These calculated values have been blurred a little, so none is exact.

The predicted ΔE relative to the closest pair (lowest found, q = 0, d = 4.37 Å) for a Zn-for-Al substitution complexed with a Zr-for-Al substitution in wurtzite aluminum nitride, using approximate r2SCAN, is 0.0 eV.
For Na_i at the Si0.5Ge0.5/Si(001) heterointerface (1.69×10¹⁴ per cm²) (remark: the alloy is an ordered stand-in), the approximate r2SCAN energy change on moving the impurity from bulk silicon to the interface is about -0.25 eV.
Based on approximate HSE06, the pairing energy for neutral defects (isolated defects minus complex) for a Nb-for-W substitution complexed with an O-for-S substitution in 2H-tungsten disulfide (P63/mmc) is estimated at -0.2 eV.
System: ErAu on AlP(001) (remark: this method failed its lab check; 4f levels left out); functional: approximate r²SCAN with HSE06 band edges; Schottky barrier Φ_n: 0.2 eV.
In the case of O-vacancy-assisted migration of O-site S in rutile germanium dioxide (P42/mnm, doubly positive), the upper limit of the migration energy for three-dimensional diffusion from approximate r2SCAN is about 2.7 eV.
The approximate r²SCAN+rVV10 with HSE06 band edges valence band offset E_v(MoSe2) − E_v(Mo0.5W0.5S2) for a Mo0.5W0.5S2/molybdenum diselenide van der Waals heterostructure (remark: this method failed a lab check: barrier for holes) is about 0.6 eV.
Property: ε(−/2−) − E_v; system: Fe on Ti's site in tetragonal SrTiO3 (I4/mcm) (remark: sensitive to the host's soft mode; the perfect host can distort, which the reference lacks); approximate r2SCAN value: about 2.18 eV.
Within approximate r2SCAN, the ε(0/−) − E_v for O on S's site next to Ti on Mo's site in 2H-MoS2 (P63/mmc) comes to about 0.18 eV.
Checked the approximate r2SCAN metastable ε(+/0) − E_v for a N-for-O substitution complexed with a H interstitial in monoclinic zirconia and got about 0.5 eV.
We consider a cubic gallium nitride (110)/cubic lanthanum aluminate (110) heterostructure, for which the approximate r²SCAN+rVV10 with HSE06 band edges valence band offset E_v(GaN) − E_v(LaAlO3) is 1.8 eV.
Here the shift in the Schottky barrier for electrons for substitutional Sn on Si site 1 (1 Ge and 3 Si neighbors) in layer 3 of the a-Ti0.33(Si,Ge)0.67/Si0.5Ge0.5 interface (sample 3) is given by approximate HSE06 + spin-orbit coupling as -0.02 eV.
Method: approximate r2SCAN; property: ε(3+/+) − E_v; structure: Bi on a lattice site complexed with Te on a lattice site in silicon-I; value: 0.0 eV.
The valence band offset E_v(Ba4Ta2O9) − E_v(Ca2Pt3O8) obtained with approximate r²SCAN+rVV10 with HSE06 band edges for a Ba4Ta2O9 (0001)/Ca2Pt3O8 (0001) heterostructure is -0.77 eV.
The short answer is that the approximate r²SCAN+rVV10 with HSE06 band edges valence band offset E_v(Cu2HgSiTe4) − E_v(Sb2Se3) for a Cu2HgSiTe4 (001)/antimony selenide (100) heterostructure is about 0.93 eV.
Based on approximate HSE06 (Ansatz, unrelaxed, k points: 2), the segregation energy E_seg from the bulk for substitutional Ga on Si site 3 (2 Ti and 3 Si neighbors) in layer 1 of the a-Ti0.50Si0.50/Si interface (sample 15) is estimated at -1.00 eV.
The predicted E_seg (relative to bulk In0.5Al0.5As) for Cd in place of Al, Ga or In at the interface of In0.5Al0.5As on In0.5Ga0.5As(001) (1.44×10¹⁴ per cm²), using approximate HSE06, is about -0.1 eV.
Note on a hafnium nitride chloride/Mo0.5W0.5Te2 van der Waals heterostructure: conduction band offset E_c(HfNCl) − E_c(Mo0.5W0.5Te2) with approximate r²SCAN+rVV10 with HSE06 band edges is about -0.08 eV.
